Estimated by a model fitted to DFT

cubic PtAl(110) on a hexagonal SrAs(10-10) substrate
functional: ML-r²SCAN+rVV10
remark: this method failed a lab check: work of separation
work of separation: 2 J/m2

TiSi2(010) (Cmcm) on a tetragonal Ba2HfS4(001) substrate
functional: ML-r²SCAN+rVV10
remark: this method failed a lab check: work of separation
work of separation: 1.1 J/m2

hexagonal CuS(0001) on a tetragonal TaO2(100) substrate
functional: ML-r²SCAN+rVV10
work of separation: 0.6 J/m2

hexagonal Zr(10-11) on a monoclinic TiS3(10-1) substrate
functional: ML-r²SCAN+rVV10
remark: this method failed a lab check: work of separation
work of separation: 4.7 J/m2